Surrogate-model predictions

tetragonal NaMgAs(101) on a tetragonal BaZrN<sub>2</sub>(001) substrate; ML-r2SCAN+rVV10; ideal work of separation (W<sub>sep</sub>): 1.48 J/m^2
cubic Mg<sub>2</sub>Sn(110) on a cubic Li<sub>2</sub>AgSb(100) substrate; ML-r2SCAN+rVV10; ideal work of separation (W<sub>sep</sub>): 1.04 J/m^2
cubic CoGa(111) on a cubic V<sub>3</sub>Sb(100) substrate; ML-r2SCAN+rVV10; ideal work of separation (W<sub>sep</sub>): 4.7 J/m^2
orthorhombic PdSi(011) on a tetragonal AgYTe<sub>2</sub>(101) substrate; ML-r2SCAN+rVV10 (remark: this method failed a lab check: work of separation); ideal work of separation (W<sub>sep</sub>): 1.05 J/m^2
hexagonal Pt<sub>2</sub>Ge(10-10) on a FeSi-type PdGa(110) substrate; ML-r2SCAN+rVV10; ideal work of separation (W<sub>sep</sub>): 3.11 J/m^2
hexagonal ZrB<sub>2</sub>(11-20) on a cubic BaMoO<sub>3</sub>(100) substrate; ML-r2SCAN+rVV10; ideal work of separation (W<sub>sep</sub>): 2.84 J/m^2
P63/mmc Zr(0001) on Cmcm InPO4(112); ML-r2SCAN+rVV10 (remark: this method failed a lab check: work of separation); ideal work of separation (W<sub>sep</sub>): 3.15 J/m^2
orthorhombic WTe<sub>2</sub>(001) on a hexagonal Dy(0001) substrate; ML-r2SCAN+rVV10; ideal work of separation (W<sub>sep</sub>): 1.73 J/m^2
Fd-3m Gd2Sn2O7(110) on P21/m HfS3(001); ML-r2SCAN+rVV10; ideal work of separation (W<sub>sep</sub>): 0.34 J/m^2
cubic Laves phase MgCu<sub>2</sub>(110) on a β-Ta<sub>2</sub>N(10-10) substrate; ML-r2SCAN+rVV10; ideal work of separation (W<sub>sep</sub>): 3.34 J/m^2
F-43m InP(111)B on P4/nmm LaOF(101); ML-r2SCAN+rVV10; ideal work of separation (W<sub>sep</sub>): 0.7 J/m^2
tetragonal ZrSiS(001) on an orthorhombic Cr<sub>3</sub>C<sub>2</sub>(001) substrate; ML-r2SCAN+rVV10; ideal work of separation (W<sub>sep</sub>): 2.19 J/m^2